Rough figures, taken from calculations and perturbed at random

1. LaAlO3 in R-3c, Ti interstitial, q = +2, rhombohedral: approximate r2SCAN (remark: At the highest saddle the closed shell isn't the lowest electronic state; If the spin changes on the way, to 2 unpaired electrons, the barrier in r2SCAN could be as low as 0.64 eV; If the spin changes on the way, to 2 unpaired electrons, the barrier in HSE06 could be as low as 0.59 eV) migration energy (along [1 2 -1]) 1.21 eV
2. Sc2O3, +1 state of F_O with a neighbouring V_O, bixbyite: approximate HSE06 (remark: At the highest saddle the closed shell isn't the lowest electronic state) migration barrier (in all three dimensions) 2.99 eV